At the ML model of a dielectric-dependent hybrid+SOC level, the Ca0.5Pb0.5HfO3/CaZrO3 interface (substrate: YInO3(001)) (remark: this method failed a lab check) shows a band offset CBM(CaZrO3) − CBM(Ca0.5Pb0.5HfO3) of 0.3 eV. According to an ML model of a dielectric-dependent hybrid+SOC, LaInO3/K0.5Na0.5TaO3 on LaInO3(001) (remark: this method failed a lab check) has a band offset CBM(K0.5Na0.5TaO3) − CBM(LaInO3) of -1.3 eV. At the ML model of a dielectric-dependent hybrid+SOC level, the LaAl0.5Y0.5O3/LaSc0.5Y0.5O3 interface (substrate: LaGa0.25In0.75O3(001)) (remark: this method failed a lab check) shows a band offset CBM(LaSc0.5Y0.5O3) − CBM(LaAl0.5Y0.5O3) of -0.1 eV. At the ML model of a dielectric-dependent hybrid+SOC level, the β-Al0.5In0.25Ga1.25O3/β-Al1.5In0.25Ga0.25O3 interface (substrate: β-Al1.5In0.25Ga0.25O3(010)) (remark: this method failed a lab check) shows a band offset CBM(β-Al1.5In0.25Ga0.25O3) − CBM(β-Al0.5In0.25Ga1.25O3) of 0.8 eV. At the ML model of a dielectric-dependent hybrid+SOC level, the β-Al0.25In0.5Ga1.25O3/β-Al1.25In0.5Ga0.25O3 interface (substrate: β-Al1.25In0.25Ga0.5O3(001)) (remark: this method failed a lab check) shows a band offset CBM(β-Al1.25In0.5Ga0.25O3) − CBM(β-Al0.25In0.5Ga1.25O3) of 0.6 eV. According to an ML model of a dielectric-dependent hybrid+SOC, the β-Al1.25In0.25Ga0.5O3/β-Al0.5Ga1.5O3 interface (substrate: β-AlGaO3(−201)) (remark: this method failed a lab check) has a band offset CBM(β-Al0.5Ga1.5O3) − CBM(β-Al1.25In0.25Ga0.5O3) of -0.4 eV. According to an ML model of a dielectric-dependent hybrid+SOC, the Y0.5Bi0.5ScO3/PbSnO3 interface (substrate: La0.5Bi0.5ScO3(001)) (remark: this method failed a lab check) has a band offset CBM(PbSnO3) − CBM(Y0.5Bi0.5ScO3) of -1.3 eV. According to an ML model of a dielectric-dependent hybrid+SOC, the AgNbO3/K0.5Ag0.5Ta0.25Nb0.75O3 interface (substrate: PrScO3(001)) (remark: this method failed a lab check) has a band offset CBM(K0.5Ag0.5Ta0.25Nb0.75O3) − CBM(AgNbO3) of 0.1 eV. At the ML model of a dielectric-dependent hybrid+SOC level, the SrSnO3/CaGeO3 interface (substrate: KNbO3(001)) (remark: this method failed a lab check) shows a band offset CBM(CaGeO3) − CBM(SrSnO3) of -0.5 eV. At the ML model of a dielectric-dependent hybrid+SOC level, the AgNbO3/PbZr0.75Hf0.25O3 interface (substrate: NaSbO3(001)) (remark: this method failed a lab check) shows a band offset CBM(PbZr0.75Hf0.25O3) − CBM(AgNbO3) of 0.9 eV. According to an ML model of a dielectric-dependent hybrid+SOC, the KTa0.5Nb0.5O3/SrTi0.75Ge0.25O3 interface (substrate: Ca0.5Pb0.5Zr0.5Ge0.5O3(001)) (remark: this method failed a lab check) has a band offset CBM(SrTi0.75Ge0.25O3) − CBM(KTa0.5Nb0.5O3) of 0.5 eV. At the ML model of a dielectric-dependent hybrid+SOC level, β-Al0.75Ga1.25O3/β-Al1.5In0.5O3 on β-Al0.5Ga1.5O3(001) (remark: this method failed a lab check) shows a band offset CBM(β-Al1.5In0.5O3) − CBM(β-Al0.75Ga1.25O3) of 0.1 eV. At the ML model of a dielectric-dependent hybrid+SOC level, the β-Ga2O3/β-Al1.25Ga0.75O3 interface (substrate: β-Al1.5Ga0.5O3(010)) (remark: this method failed a lab check) shows a band offset CBM(β-Al1.25Ga0.75O3) − CBM(β-Ga2O3) of 1.4 eV. At the ML model of a dielectric-dependent hybrid+SOC level, the β-Ga2O3/β-Al1.5Ga0.5O3 interface (substrate: β-Al0.75Ga1.25O3(001)) (remark: this method failed a lab check) shows a band offset CBM(β-Al1.5Ga0.5O3) − CBM(β-Ga2O3) of 1.4 eV. According to an ML model of a dielectric-dependent hybrid+SOC, β-Al0.75In0.5Ga0.75O3/β-Al0.25In0.5Ga1.25O3 on β-Al0.75Ga1.25O3(001) (remark: this method failed a lab check) has a band offset CBM(β-Al0.25In0.5Ga1.25O3) − CBM(β-Al0.75In0.5Ga0.75O3) of -0.2 eV. At the ML model of a dielectric-dependent hybrid+SOC level, the La0.5Bi0.5ScO3/BaTi0.25Ge0.75O3 interface (substrate: PbHf0.25Sn0.75O3(001)) (remark: this method failed a lab check) shows a band offset CBM(BaTi0.25Ge0.75O3) − CBM(La0.5Bi0.5ScO3) of -1.9 eV. According to an ML model of a dielectric-dependent hybrid+SOC, the KTa0.25Sb0.75O3/SrHf0.5Ge0.5O3 interface (substrate: SrGeO3(001)) (remark: this method failed a lab check) has a band offset CBM(SrHf0.5Ge0.5O3) − CBM(KTa0.25Sb0.75O3) of 3.4 eV. According to an ML model of a dielectric-dependent hybrid+SOC, the β-Ga2O3/β-Al1.25Ga0.75O3 interface (substrate: β-Al0.5Ga1.5O3(−201)) (remark: this method failed a lab check) has a band offset CBM(β-Al1.25Ga0.75O3) − CBM(β-Ga2O3) of 1.1 eV. According to an ML model of a dielectric-dependent hybrid+SOC, the LaScO3/CaHf0.5Sn0.5O3 interface (substrate: SrTiO3(001)) (remark: this method failed a lab check) has a band offset CBM(CaHf0.5Sn0.5O3) − CBM(LaScO3) of 0.0 eV. At the ML model of a dielectric-dependent hybrid+SOC level, the BaZrO3/Ba0.5Ca0.5Zr0.25Hf0.75O3 interface (substrate: Ba0.5Sr0.5Hf0.75Sn0.25O3(001)) (remark: this method failed a lab check) shows a band offset CBM(Ba0.5Ca0.5Zr0.25Hf0.75O3) − CBM(BaZrO3) of 0.5 eV. According to an ML model of a dielectric-dependent hybrid+SOC, the SrSn0.5Ti0.5O3/PbTiO3 interface (substrate: KTaO3(001)) (remark: this method failed a lab check) has a band offset CBM(PbTiO3) − CBM(SrSn0.5Ti0.5O3) of -1.4 eV. At the ML model of a dielectric-dependent hybrid+SOC level, the NaTa0.75Sb0.25O3/PbTiO3 interface (substrate: KTa0.75Sb0.25O3(001)) (remark: this method failed a lab check) shows a band offset CBM(PbTiO3) − CBM(NaTa0.75Sb0.25O3) of -0.5 eV. According to an ML model of a dielectric-dependent hybrid+SOC, the β-Al0.25In0.25Ga1.5O3/β-Al0.75In0.5Ga0.75O3 interface (substrate: β-Al2O3(001)) (remark: this method failed a lab check) has a band offset CBM(β-Al0.75In0.5Ga0.75O3) − CBM(β-Al0.25In0.25Ga1.5O3) of 0.0 eV. At the ML model of a dielectric-dependent hybrid+SOC level, the LaLuO3/NaSbO3 interface (substrate: SrZr0.75Hf0.25O3(001)) (remark: this method failed a lab check) shows a band offset CBM(NaSbO3) − CBM(LaLuO3) of -4.0 eV. According to an ML model of a dielectric-dependent hybrid+SOC, the Sr0.5Pb0.5TiO3/K0.5Ag0.5SbO3 interface (substrate: LSAT(001)) (remark: this method failed a lab check) has a band offset CBM(K0.5Ag0.5SbO3) − CBM(Sr0.5Pb0.5TiO3) of -2.0 eV. According to an ML model of a dielectric-dependent hybrid+SOC, the β-Al1.25In0.5Ga0.25O3/β-Al0.5In0.5GaO3 interface (substrate: β-Al1.5In0.5O3(001)) (remark: this method failed a lab check) has a band offset CBM(β-Al0.5In0.5GaO3) − CBM(β-Al1.25In0.5Ga0.25O3) of -0.4 eV. According to an ML model of a dielectric-dependent hybrid+SOC, Ca0.5Pb0.5Zr0.75Sn0.25O3/PbTiO3 on CaTiO3(001) (remark: this method failed a lab check) has a band offset CBM(PbTiO3) − CBM(Ca0.5Pb0.5Zr0.75Sn0.25O3) of -1.9 eV. At the ML model of a dielectric-dependent hybrid+SOC level, BaSnO3/Ca0.5Pb0.5ZrO3 on KNbO3(001) (remark: this method failed a lab check) shows a band offset CBM(Ca0.5Pb0.5ZrO3) − CBM(BaSnO3) of 2.5 eV. According to an ML model of a dielectric-dependent hybrid+SOC, the BaSn0.5Ti0.5O3/KTa0.25Sb0.75O3 interface (substrate: SrTiO3(001)) (remark: this method failed a lab check) has a band offset CBM(KTa0.25Sb0.75O3) − CBM(BaSn0.5Ti0.5O3) of -2.1 eV. According to an ML model of a dielectric-dependent hybrid+SOC, the NaSbO3/Ba0.5Sr0.5TiO3 interface (substrate: LSAT(001)) (remark: this method failed a lab check) has a band offset CBM(Ba0.5Sr0.5TiO3) − CBM(NaSbO3) of 0.9 eV. At the ML model of a dielectric-dependent hybrid+SOC level, LaAl0.5Lu0.5O3/SrTi0.25Ge0.75O3 on GdScO3(001) (remark: this method failed a lab check) shows a band offset CBM(SrTi0.25Ge0.75O3) − CBM(LaAl0.5Lu0.5O3) of -2.7 eV. According to an ML model of a dielectric-dependent hybrid+SOC, the LaAl0.25Sc0.75O3/SrHf0.25Ti0.75O3 interface (substrate: SrZr0.75Sn0.25O3(001)) (remark: this method failed a lab check) has a band offset CBM(SrHf0.25Ti0.75O3) − CBM(LaAl0.25Sc0.75O3) of -2.5 eV.